amorphous Mg-B-O (cation ratio Mg:B = 82:18); ML-r²SCAN+rVV10 (remark: a learned potential made the glass); formation energy: -2.84 eV/atom
VIrTi₄ (2L); ML-r²SCAN+rVV10 (remark: this method failed a lab check); work of separation: 0.398 J/m²
AlIBr₂ (P3₁12); an ML model of an optimally tuned hybrid with spin-orbit coupling; estimated band gap: 5.45 eV
amorphous Te-In-As (18 at.% In and 10 at.% As, balance Te); ML-r²SCAN+rVV10 (remark: a learned potential made the glass); Young's modulus: 21.7 GPa
R-3m KHoS2(0001) on F-43m GaAs(100); ML-r²SCAN+rVV10 (remark: this method failed a lab check); work of separation: 0.44 J/m²
Zr₂WMo₃ (R3̄m), neutral vacancy on the zirconium sublattice (VZr), Zr-rich; ML-r²SCAN; formation energy: 4.75 eV
rhombohedral RbLaO₂(0001) covered by orthorhombic InPO₄(001); ML-r²SCAN+rVV10 with HSE06 band edges; valence offset (film less substrate): -1.29 eV
Pd (Fm3̄m), dilute In dopant; ML-r²SCAN; heat of solution from its element: -2.00 eV
scheelite HfGeO₄(001) covered by B1 NaI(100); ML-r²SCAN+rVV10 with HSE06 band edges; valence offset (film less substrate): 2.56 eV
V3B2 on 4H-SiC(000-1); ML-r²SCAN with HSE06 band edges (remark: this method failed a lab check); electron barrier: 1.41 eV
Y₃Co₃Mg₈ (Immm), (100) face; ML-r²SCAN; surface energy: 1.04 J/m²
SnTe₂Se₄ (2L); ML-r²SCAN+rVV10 (remark: this method failed a lab check); work of separation: 0.307 J/m²
SrIn₆Se₆S (P6̄m2), selenium-on-strontium antisite defect (SeSr); ML-DD-RSH-CAM (remark: further charges may be stable); transition level above valence band (+1/0): 0.37 eV
Cr(110) in contact with TaB(111); ML-r²SCAN+rVV10 (remark: this method failed a lab check); work of separation: 4.59 J/m²
Zr2Pd (C2/m), (11-2) surface; ML-r²SCAN; surface energy: 1.65 J/m²
skutterudite IrAs₃(110)/tetragonal Ba₃In₂O₆(001) junction; ML-r²SCAN+rVV10 (remark: this method failed a lab check); work of separation: 1.00 J/m²